- melt-quenched amorphous Zr21.6Y14.5Si3.1O39.5N21.2: ML-r²SCAN with HSE06's shift (remark: a learned potential made the glass; this method failed a lab check) estimated optical band gap (Tauc) 3.46 eV
- melt-quenched amorphous Si36.7Sr4.1O22.5N36.7: ML-r²SCAN with HSE06's shift (remark: a learned potential made the glass; this method failed a lab check) estimated optical band gap (Tauc) 4.85 eV
- melt-quenched amorphous Al15Ti11.7Zr9.9O58.3N5.1: ML-r²SCAN with HSE06's shift (remark: a learned potential made the glass; this method failed a lab check) estimated optical band gap (Tauc) 3.92 eV
- amorphous Ge74Si26 oxide: ML-r²SCAN with HSE06's shift (remark: a learned potential made the glass; this method failed a lab check) estimated optical band gap (Tauc) 5.24 eV
- melt-quenched amorphous arsenic-antimony-tellurium-selenium (8 at.% As, 32 at.% Sb, 50 at.% Te and 10 at.% Se): ML-r²SCAN with HSE06's shift (remark: a learned potential made the glass; this method failed a lab check) estimated optical band gap (Tauc) 0.70 eV
- amorphous Hf30Zr26Ge25Al19 oxynitride with 6% N: ML-r²SCAN with HSE06's shift (remark: a learned potential made the glass; this method failed a lab check) estimated optical band gap (Tauc) 4.64 eV
- melt-quenched amorphous Si23.4Pb9.3B4.5O62.8: ML-r²SCAN with HSE06's shift (remark: a learned potential made the glass; this method failed a lab check) estimated optical band gap (Tauc) 4.72 eV
- glassy boron silicon magnesium oxynitride (Si/(B+Si+Mg) = 0.38, Mg/(B+Si+Mg) = 0.03, N/(N+O) = 0.15): ML-r²SCAN with HSE06's shift (remark: a learned potential made the glass; this method failed a lab check) estimated optical band gap (Tauc) 5.85 eV
- melt-quenched amorphous arsenic-tellurium-selenium-sulfur (11 at.% As, 20 at.% Te, 4 at.% Se and 65 at.% S): ML-r²SCAN with HSE06's shift (remark: a learned potential made the glass; this method failed a lab check) estimated optical band gap (Tauc) 1.40 eV
- melt-quenched amorphous Si15.8Ta11.2Na9O64: ML-r²SCAN with HSE06's shift (remark: a learned potential made the glass; this method failed a lab check) estimated optical band gap (Tauc) 5.12 eV
- melt-quenched amorphous yttrium-antimony-tellurium (2 at.% Y, 17 at.% Sb and 81 at.% Te): ML-r²SCAN with HSE06's shift (remark: a learned potential made the glass; this method failed a lab check) estimated optical band gap (Tauc) 0.51 eV
- melt-quenched amorphous Ca22.8Si16.3Ta1.6O59.3: ML-r²SCAN with HSE06's shift (remark: a learned potential made the glass; this method failed a lab check) estimated optical band gap (Tauc) 5.93 eV
- amorphous Bi65Zn35 oxynitride with 10% N: ML-r²SCAN with HSE06's shift (remark: a learned potential made the glass; this method failed a lab check) estimated optical band gap (Tauc) 2.68 eV
- melt-quenched amorphous Ta22.8Zr4.7P1.8O70.8: ML-r²SCAN with HSE06's shift (remark: a learned potential made the glass; this method failed a lab check) estimated optical band gap (Tauc) 4.72 eV
- amorphous Y54Hf18Fe19Si9 oxide: ML-r²SCAN with HSE06's shift (remark: a learned potential made the glass; this method failed a lab check) estimated optical band gap (Tauc) 4.53 eV
- melt-quenched amorphous Zr33.9Al6.5O23.9N35.8: ML-r²SCAN with HSE06's shift (remark: a learned potential made the glass; this method failed a lab check) estimated optical band gap (Tauc) 2.94 eV
- melt-quenched amorphous La17.1Hf14Pb7.8O61.2: ML-r²SCAN with HSE06's shift (remark: a learned potential made the glass; this method failed a lab check) estimated optical band gap (Tauc) 3.58 eV
- melt-quenched amorphous Hf24.7Si11Zr2.3O34.1N27.9: ML-r²SCAN with HSE06's shift (remark: a learned potential made the glass; this method failed a lab check) estimated optical band gap (Tauc) 3.61 eV
- melt-quenched amorphous silicon-tellurium-selenium (13 at.% Si, 24 at.% Te and 63 at.% Se): ML-r²SCAN with HSE06's shift (remark: a learned potential made the glass; this method failed a lab check) estimated optical band gap (Tauc) 1.10 eV
- amorphous Sb44Se33Te23: ML-r²SCAN with HSE06's shift (remark: a learned potential made the glass; this method failed a lab check) estimated optical band gap (Tauc) 0.89 eV
- amorphous Si72Al17B11 oxynitride with 50% N: ML-r²SCAN with HSE06's shift (remark: a learned potential made the glass; this method failed a lab check) estimated optical band gap (Tauc) 5.13 eV
- amorphous Ta45Hf31Ca24 oxide: ML-r²SCAN with HSE06's shift (remark: a learned potential made the glass; this method failed a lab check) estimated optical band gap (Tauc) 4.98 eV
- amorphous Li45Si36Al19 oxide: ML-r²SCAN with HSE06's shift (remark: a learned potential made the glass; this method failed a lab check) estimated optical band gap (Tauc) 6.29 eV
- melt-quenched amorphous Si23.8Al15.2O42.1N18.9: ML-r²SCAN with HSE06's shift (remark: a learned potential made the glass; this method failed a lab check) estimated optical band gap (Tauc) 5.49 eV